# Properties predicted by machine learning for materials that may not exist (not calculations)

According to ML-HSE06 with spin–orbit coupling, In₀.₅Al₀.₅As₀.₃₇₅P₀.₆₂₅/Ga₀.₈₇₅In₀.₁₂₅As, strained to AlAs₀.₅₆₂₅P₀.₄₃₇₅ (001) (remark: this method failed a lab check) has a ΔE_c (In₀.₁₂₅Ga₀.₈₇₅As relative to In₀.₅Al₀.₅As₀.₃₇₅P₀.₆₂₅) of -0.2 eV.
At the ML-HSE06 with spin–orbit coupling level, In₀.₃₇₅Al₀.₄₃₇₅Ga₀.₁₈₇₅As₀.₅₆₂₅Sb₀.₄₃₇₅/In₀.₆₈₇₅Al₀.₀₆₂₅Ga₀.₂₅As₀.₇₅Sb₀.₂₅, strained to InSb (001) (remark: this method failed a lab check) shows a ΔE_c (In₀.₆₈₇₅Al₀.₀₆₂₅Ga₀.₂₅As₀.₇₅Sb₀.₂₅ relative to In₀.₃₇₅Al₀.₄₃₇₅Ga₀.₁₈₇₅As₀.₅₆₂₅Sb₀.₄₃₇₅) of -0.5 eV.
According to ML-HSE06 with spin–orbit coupling, Cd₀.₈₁₂₅Zn₀.₁₈₇₅Se/Al₀.₄₃₇₅In₀.₅₆₂₅As, strained to InP (001) (remark: this method failed a lab check) has a ΔE_c (In₀.₅₆₂₅Al₀.₄₃₇₅As relative to Zn₀.₁₈₇₅Cd₀.₈₁₂₅Se) of 0.4 eV.
At the ML-HSE06 with spin–orbit coupling level, Ga₀.₅Al₀.₅As/AlP₀.₁₈₇₅As₀.₈₁₂₅, strained to GaAs (110) (remark: this method failed a lab check) shows a ΔE_c (AlAs₀.₈₁₂₅P₀.₁₈₇₅ relative to Al₀.₅Ga₀.₅As) of -0.3 eV.
At the ML-HSE06 with spin–orbit coupling level, Ga₀.₆₈₇₅In₀.₃₁₂₅As/GaAs, strained to In₀.₃₇₅Al₀.₆₂₅As (001) (remark: this method failed a lab check) shows a ΔE_c (GaAs relative to In₀.₃₁₂₅Ga₀.₆₈₇₅As) of 0.2 eV.
At the ML-HSE06 with spin–orbit coupling level, Ga₀.₅₆₂₅In₀.₄₃₇₅Sb/AlSb, strained to GaAs (001) (remark: this method failed a lab check) shows a ΔE_c (AlSb relative to In₀.₄₃₇₅Ga₀.₅₆₂₅Sb) of 0.1 eV.
At the ML-HSE06 with spin–orbit coupling level, In0.1875Ga0.8125P0.1875Sb0.8125/In0.3125Al0.6875As0.875Sb0.125 on GaAs(001) (remark: this method failed a lab check) shows a ΔE_c (In₀.₃₁₂₅Al₀.₆₈₇₅As₀.₈₇₅Sb₀.₁₂₅ relative to In₀.₁₈₇₅Ga₀.₈₁₂₅P₀.₁₈₇₅Sb₀.₈₁₂₅) of 0.1 eV.
At the ML-HSE06 with spin–orbit coupling level, ZnTe₀.₆₈₇₅S₀.₃₁₂₅/Ga₀.₃₇₅Al₀.₆₂₅As, strained to GaAs (001) (remark: this method failed a lab check) shows a ΔE_c (Al₀.₆₂₅Ga₀.₃₇₅As relative to ZnS₀.₃₁₂₅Te₀.₆₈₇₅) of 0.0 eV.
According to ML-HSE06 with spin–orbit coupling, Al₀.₂₅In₀.₇₅As/AlSb, strained to In₀.₃₇₅Al₀.₆₂₅Sb (110) (remark: this method failed a lab check) has a ΔE_c (AlSb relative to In₀.₇₅Al₀.₂₅As) of 1.4 eV.
According to ML-HSE06 with spin–orbit coupling, In0.125Ga0.875P/In0.8125Al0.1875As0.6875Sb0.3125 on GaAs(001) (remark: this method failed a lab check) has a ΔE_c (In₀.₈₁₂₅Al₀.₁₈₇₅As₀.₆₈₇₅Sb₀.₃₁₂₅ relative to In₀.₁₂₅Ga₀.₈₇₅P) of -0.4 eV.
At the ML-HSE06 with spin–orbit coupling level, MgTe/CdSe0.5Te0.5 on Cd0.375Mg0.625Te(001) (remark: this method failed a lab check) shows a ΔE_c (CdSe₀.₅Te₀.₅ relative to MgTe) of -1.4 eV.
At the ML-HSE06 with spin–orbit coupling level, Al₀.₂₅In₀.₇₅As/GaP₀.₃₁₂₅As₀.₆₈₇₅, strained to In₀.₂₅Ga₀.₇₅As (001) (remark: this method failed a lab check) shows a ΔE_c (GaAs₀.₆₈₇₅P₀.₃₁₂₅ relative to In₀.₇₅Al₀.₂₅As) of 0.3 eV.
According to ML-HSE06 with spin–orbit coupling, ZnTe/MgTe, strained to CdTe (001) (remark: this method failed a lab check) has a ΔE_c (MgTe relative to ZnTe) of 0.6 eV.
According to ML-HSE06 with spin–orbit coupling, Ga₀.₅₆₂₅In₀.₄₃₇₅Sb/AlSb₀.₆₈₇₅As₀.₃₁₂₅, strained to In₀.₂₇₅Al₀.₇₂₅As (110) (remark: this method failed a lab check) has a ΔE_c (AlAs₀.₃₁₂₅Sb₀.₆₈₇₅ relative to In₀.₄₃₇₅Ga₀.₅₆₂₅Sb) of 0.2 eV.
At the ML-HSE06 with spin–orbit coupling level, ZnSe/ZnTe₀.₄₃₇₅S₀.₅₆₂₅, strained to InP (110) (remark: this method failed a lab check) shows a ΔE_c (ZnS₀.₅₆₂₅Te₀.₄₃₇₅ relative to ZnSe) of 0.3 eV.
According to ML-HSE06 with spin–orbit coupling, In₀.₉₃₇₅Ga₀.₀₆₂₅As₀.₅P₀.₅/In₀.₅Al₀.₅As₀.₃₇₅P₀.₆₂₅, strained to InP (001) (remark: this method failed a lab check) has a ΔE_c (In₀.₅Al₀.₅As₀.₃₇₅P₀.₆₂₅ relative to In₀.₉₃₇₅Ga₀.₀₆₂₅As₀.₅P₀.₅) of 0.7 eV.
At the ML-HSE06 with spin–orbit coupling level, AlP₀.₁₂₅As₀.₈₇₅/Ge, strained to GaAs (001) (remark: this method failed a lab check) shows a ΔE_c (Ge relative to AlAs₀.₈₇₅P₀.₁₂₅) of 0.1 eV.
According to ML-HSE06 with spin–orbit coupling, InP/In₀.₈₇₅Ga₀.₁₂₅As₀.₅₆₂₅P₀.₄₃₇₅, strained to GaAs (001) (remark: this method failed a lab check) has a ΔE_c (In₀.₈₇₅Ga₀.₁₂₅As₀.₅₆₂₅P₀.₄₃₇₅ relative to InP) of -0.2 eV.
At the ML-HSE06 with spin–orbit coupling level, InP/In₀.₅₆₂₅Al₀.₄₃₇₅As₀.₃₁₂₅P₀.₆₈₇₅, strained to In₀.₇₅Al₀.₂₅As₀.₁₈₇₅P₀.₈₁₂₅ (001) (remark: this method failed a lab check) shows a ΔE_c (In₀.₅₆₂₅Al₀.₄₃₇₅As₀.₃₁₂₅P₀.₆₈₇₅ relative to InP) of 0.5 eV.
At the ML-HSE06 with spin–orbit coupling level, CdS₀.₀₆₂₅Se₀.₆₂₅Te₀.₃₁₂₅/MgSe₀.₈₁₂₅S₀.₁₈₇₅, strained to InP (001) (remark: this method failed a lab check) shows a ΔE_c (MgS₀.₁₈₇₅Se₀.₈₁₂₅ relative to CdS₀.₀₆₂₅Se₀.₆₂₅Te₀.₃₁₂₅) of 1.2 eV.
According to ML-HSE06 with spin–orbit coupling, Si0.25Ge0.75/Si0.75Ge0.25 on Si0.5625Ge0.4375(001) (remark: this method failed a lab check) has a ΔE_c (Si₀.₇₅Ge₀.₂₅ relative to Si₀.₂₅Ge₀.₇₅) of -0.3 eV.
According to ML-HSE06 with spin–orbit coupling, In0.625Ga0.375P/In0.3125Al0.6875P on In0.75Al0.25As0.1875P0.8125(001) (remark: this method failed a lab check) has a ΔE_c (In₀.₃₁₂₅Al₀.₆₈₇₅P relative to In₀.₆₂₅Ga₀.₃₇₅P) of 0.1 eV.
According to ML-HSE06 with spin–orbit coupling, Al0.8125Ga0.1875P/In0.125Ga0.875As0.125Sb0.875 on InP(001) (remark: this method failed a lab check) has a ΔE_c (In₀.₁₂₅Ga₀.₈₇₅As₀.₁₂₅Sb₀.₈₇₅ relative to Al₀.₈₁₂₅Ga₀.₁₈₇₅P) of 0.4 eV.
According to ML-HSE06 with spin–orbit coupling, Cd₀.₃₁₂₅Zn₀.₆₈₇₅Te/Al₀.₉₃₇₅Ga₀.₀₆₂₅As₀.₈₇₅P₀.₁₂₅, strained to GaAs (001) (remark: this method failed a lab check) has a ΔE_c (Al₀.₉₃₇₅Ga₀.₀₆₂₅As₀.₈₇₅P₀.₁₂₅ relative to Zn₀.₆₈₇₅Cd₀.₃₁₂₅Te) of -0.2 eV.